TiLaSbS<sub>6</sub> (P6<sub>3</sub>22), T = 300 K by ML-r2SCAN => isotopically pure κ<sub>ph</sub> 1.91 W m-1 K-1
InAsO4·H2O (P-1), at 300 K by ML-r2SCAN => isotopically pure κ<sub>ph</sub> 4.1 W m-1 K-1
Sn<sub>2</sub>MgBaSe<sub>6</sub> (P-1) by ML-r2SCAN+rVV10 => directionally averaged lattice thermal conductivity κ<sub>l</sub> at 300 K for a monoisotopic composition (Peierls–Boltzmann equation, r2SCAN) 0.68 W m-1 K-1
In<sub>4</sub>V<sub>2</sub>AlGeO<sub>12</sub> (R3), T = 300 K by ML-r2SCAN+U => isotopically pure κ<sub>ph</sub> 6.9 W m-1 K-1
Bi<sub>4</sub>Y<sub>3</sub>Ac<sub>9</sub>K<sub>16</sub>O<sub>32</sub> (C2/m) by ML-r2SCAN => directionally averaged lattice thermal conductivity κ<sub>l</sub> at 300 K for a monoisotopic composition (Peierls–Boltzmann equation, r2SCAN) 1.71 W m-1 K-1
BiRbKCsP<sub>3</sub> (P-1), T = 300 K by ML-r2SCAN+rVV10 => isotopically pure κ<sub>ph</sub> 0.49 W m-1 K-1
CrCdIO<sub>6</sub> (P312), T = 300 K by ML-r2SCAN+U => isotopically pure κ<sub>ph</sub> 8.7 W m-1 K-1
GaTiZrMg<sub>2</sub>LaN<sub>6</sub> (Pnma), T = 300 K by ML-r2SCAN+rVV10 => isotopically pure κ<sub>ph</sub> 5.3 W m-1 K-1
KScS<sub>2</sub>O<sub>8</sub> (P-3), T = 300 K by ML-r2SCAN+U => isotopically pure κ<sub>ph</sub> 1.21 W m-1 K-1
rubidium potassium zinc antimonide RbK₃ZnSb₂ (P6₃/mmc), at T = 300 K by ML-r2SCAN+rVV10 => isotopically pure κ<sub>ph</sub> 0.84 W m-1 K-1
AlTlSe<sub>2</sub> (I4/mcm), T = 300 K by ML-r2SCAN+rVV10 => isotopically pure κ<sub>ph</sub> 1.04 W m-1 K-1
Mg31HgSe31 (P4mm), temperature: 300 by ML-r2SCAN+rVV10 => directionally averaged lattice thermal conductivity κ<sub>l</sub> at 300 K for a monoisotopic composition (Peierls–Boltzmann equation, r2SCAN) 5.3 W m-1 K-1